Estimates, from a fitted model

# ML-estimated bulk modulus [GPa]; ML-estimated enthalpy of formation from the elements [eV/atom]; ML-estimated volume per atom [Å³]; ML-estimated total thermal conductivity [W/(m K)]
Nb6Te10Sb4S, 91, -0.54, 24.0, 2.02
Zr0.03Cr0.97Si, 162, -0.29, 12.45, 5.7
Pd1.74Al0.26Si, 170, -0.69, 14.18, 12.3
hexagonal tricobalt nitride, 206, 0.02, 9.86, 5.9
Sr3CsBr7, 19.0, -2.41, 35.8, 0.56
Ni6Ge2.43P0.57, 177, -0.33, 11.64, 14.9
Mg0.9Ca0.1Ag0.95Sb, 53, -0.33, 22.9, 1.46
NiP3O8 [Ibam], 56, -2.21, 12.53, 5.6
NaOs2O6, 160, -1.22, 12.41, 5.9
KNa6C4O6Cl, 32.2, -1.54, 15.12, 1.83
CrTeBr, 19.5, -0.67, 26.4, 2.78
Fe0.1Ti0.9H2, 128, -0.45, 7.13, 14.6
Ba2C, 19.8, -0.02, 36.2, 1.54
As2CaH8Ni2O12, 69, -1.44, 9.36, 2.09
CoTiNSn, 161, -0.75, 13.50, 18.0
LaFePO0.85F0.15, 100, -2.14, 16.84, 3.22